Within ML-r2SCAN+rVV10 with HSE06 band edges, a Si(100) (Fd-3m)/Sr3SiO5(101) (P4/ncc) heterostructure is found to have a band offset VBM(Si) − VBM(Sr3SiO5) of 2.95 eV. Within ML-r2SCAN+rVV10 with HSE06 band edges, a Ge2ON2(110) (Cmc21)/BP(110) (F-43m) heterostructure is found to have a band offset VBM(Ge2ON2) − VBM(BP) of -2.40 eV.